Estimates, from a fitted model

ML-estimated E_g [electron volts]:
sodium titanium silver sulfide (Na₂TiAg₂S₄) | 2.07
LaMn2Se5 | 0.86
LuBr3 | 5.25
PrNaBa₂NF₅ | 3.28
Eu2BaGe2S6O | 2.27
Er2Ge2S7 | 2.63
As₂H₄BF₁₆ | 7.69
rubidium calcium thulium iodide (RbCa₀.₉₈Tm₀.₀₂I₃) | 4.91
rubidium bismuth telluride (RbBiTe₂) | 0.58
CsHg2I3 | 2.60
cadmium mercury nitride (Cd₁.₉Hg₀.₁N₃) | 1.72
copper rhodium gallium oxide (CuRh₀.₉₂Ga₀.₀₈O₂) | 1.97
europium scandium oxide (EuSc₂O₄) | 2.75
BaMgSO | 4.15
MnCa₂TeO₆ | 2.84
Br₆K₂Pd | 1.60
sodium silver praseodymium selenide (Na₀.₉Ag₀.₁PrSe₂) | 2.22
manganese gallium lead sulfide (MnGa₂PbS₅) | 2.37
SmIn2GaP4 | 1.32
La0.912Y0.048FeO3 | 2.17
Br₁₃Fe₂Ho₃ | 2.96
NaSbSeO | 1.81
rhombohedral Be₂SiO₃.₆H₀.₄ (R3̄) | 8.19
Al1.5Cu0.5Se1.9 | 2.25
strontium cadmium bismuth sulfide (Sr₂Cd₂Bi₂S) | 0.32
tetragonal Cd₃As₁.₅₁P₀.₄₉ (P4₂/nmc) | 0.14
potassium iron oxide (K₂Fe₃O₈) | 0.68
BaP2H4S4 | 3.55
titanium vanadium oxide (Ti₀.₉V₀.₁O₂) | 2.80
Al₂Li₂GeS₆ | 3.83
Na2Ga2Sn0.98Ge0.02S6 | 2.76
monoclinic silver mercury tin sulfide (AgHgSnS₃) (Cc) | 1.61